Crystal; Symmetry; Case; Theory; Remark; Result
Au2KS4; P2/m; -; ML-r²SCAN; -; formation energy per atom -0.40 eV per atom
MgB2Se4; I-4; (102) surface plane, from the bulk band edges; ML-r²SCAN+rVV10; -; ionisation energy 6.14 eV
single-layer WSSe (Se side down) on a VN(100) electrode; -; -; ML-r²SCAN+rVV10; -; work per unit area to rigidly separate the interface 0.51 J m-2
Cr2MnO6; P4_2/mnm; (301) surface plane; ML-r²SCAN; -; NH3 adsorption energy (r2SCAN) -1.49 eV
V(110) on Li3PO4(110) (lithiophosphate structure); -; -; ML-r²SCAN+rVV10 with HSE06 band edges; -; Schottky barrier height for electrons 3.49 eV
glassy hafnium barium oxynitride (Hf0.57Ba0.43O0.721N0.566); -; -; ML-r²SCAN with HSE06's shift; "a learned potential made the glass; this method failed a lab check"; predicted band gap energy by the Tauc method 3.12 eV
YBiB2O6; R-3; -; ML-GW (G0W0 from r²SCAN); -; predicted bandgap 5.87 eV
Pt4Nb2Se5; P-42_1c; (112) surface plane; ML-r²SCAN; -; E_surf 0.70 J m-2